Within an ML model of a dielectric-dependent hybrid + spin-orbit coupling, the PbSnO3/Ba0.5Sr0.5Ti0.25Ge0.75O3 heterojunction, pseudomorphic on SrTiO3(001) (remark: this method failed a lab check) is found to have an electron barrier from the first layer into the second of 0.1 eV.
Within an ML model of a dielectric-dependent hybrid + spin-orbit coupling, La0.5Y0.5Al0.25In0.75O3/NaSbO3 on CaTiO3(001) (remark: this method failed a lab check) is found to have an electron barrier from the first layer into the second of -2.7 eV.